Surrogate-model predictions

estimated r2SCAN+rVV10 gives Cu (100) [Fm-3m] on Nb (110) [Im-3m] an ideal work of separation of 3.67 J m⁻².
estimated r2SCAN+rVV10 predicts that Tl (10-11) [P6_3/mmc] on V3B4 (001) [Immm] has an ideal work of separation of 2.24 J m⁻².